{"compound": "LaPO4(001) covered by Rh(001)", "method": "ML-r2SCAN+rVV10", "remark": "this method failed a lab check", "ideal work of separation [J/m²]": 1.05}